According to ML-r2SCAN, Cu1 Ga12 Ni2 Zn6 (R3m) has a daylight through a 10 nm film of 12 %.
According to ML-r2SCAN, As3 Cu1 Rb3 (C2/m) has a daylight through a 10 nm film of 62 %.
According to ML-r2SCAN, Y2Au2Ag (P4/mbm) has a daylight through a 10 nm film of 43 %.
According to ML-r2SCAN, Nb1 Se2 Sn1 (P63/mmc) has a daylight through a 10 nm film of 38 %.